1. orthorhombic Ba$_{2}$BiCoS$_{5}$ (Cmc2$_{1}$, #36): ML-r²SCAN+U hole mass 2.70 m_e
2. tetragonal CsTlGeBr$_{4}$ (I4mm, #107): ML-r²SCAN+rVV10 hole mass 0.146 m_e
3. orthorhombic ordered CaSe$_{0.75}$Te$_{0.25}$ (Amm2, #38): ML-r²SCAN+rVV10 hole mass 0.66 m_e
4. monoclinic SrSnS$_{2}$ (P2$_{1}$/c, #14): ML-r²SCAN+rVV10 hole mass 0.44 m_e